ML-r²SCAN+rVV10 predicts that the Mo(110)/NiGe(111) interface (remark: this method failed a lab check) has a work of separation of 3.84 J/m².
ML-r²SCAN gives the Rh(Co) alloy at 750 K a free energy of segregation to grain boundaries of -0.18 eV.
ML-r²SCAN predicts that a-HfSiO<sub>4</sub> with a CoIr metal gate (remark: a learned potential made the glass; this method failed a lab check) has an effective work function of 4.95 eV.
ML-r²SCAN gives a dilute Ge impurity in Au (Fm-3m) a heat of solution from its element of 0.65 eV.
ML-r²SCAN+rVV10 predicts that C<sub>8</sub>H<sub>3</sub>Cl<sub>2</sub>CuNO<sub>4</sub> (P2/c) has a predicted band gap of 1.51 eV.
ML-HSE06 with spin–orbit coupling gives the Al<sub>0.75</sub>In<sub>0.25</sub>N/Al<sub>0.875</sub>In<sub>0.125</sub>N interface (substrate: ZnO(0001)) (remark: this method failed a lab check) an electron barrier from the first layer into the second of 0.54 eV.
ML-r²SCAN gives amorphous SiO2/HfO2 with an oxide layer of 50% Nb and 50% Y (remark: a learned potential made the glass; this method failed a lab check; the HfO2 is largely crystalline) a threshold shift of -0.198 V.
ML-HSE06 with spin–orbit coupling predicts that the Al<sub>0.8125</sub>In<sub>0.1875</sub>As/GaSb<sub>0.25</sub>As<sub>0.75</sub> interface (substrate: InAs<sub>0.3125</sub>P<sub>0.6875</sub>(001)) (remark: this method failed a lab check) has an electron barrier from the first layer into the second of -0.52 eV.
ML-HSE06 predicts that S replacing P (S<sub>P</sub>) in CuO<sub>7</sub>P<sub>2</sub>Pd (P2<sub>1</sub>/m) (remark: further charges may be stable) has a transition level above valence band (+1/0) of 2.00 eV.
ML-GW (G0W0@r²SCAN) gives B<sub>2</sub>CdS<sub>4</sub> (I-4) a predicted band gap of 4.23 eV.
ML-r²SCAN predicts that Ba2TiSi2Se8 (P4bm) has an electronic permittivity of 5.97.
ML-r²SCAN gives the Hf<sub>5</sub>Si<sub>3</sub>/InAs(110) contact an interface energy of 0.41 J/m².